A fitted model's guesses for materials that may not exist.

Compound  Symmetry  Theory  Estimated VBM–CBM gap [eV]
Sc9GaAl2  P4/mmm  ML-r2SCAN meta-GGA  0.0
CsScO2  Pbca  ML-r2SCAN meta-GGA  4.4
rhombohedral LiGe3Se6  R-3, No. 148  ML-DFT (PBEsol)  0.0
triclinic C11H11FN2MgS  P-1, No. 2  ML-r2SCAN+rVV10  2.8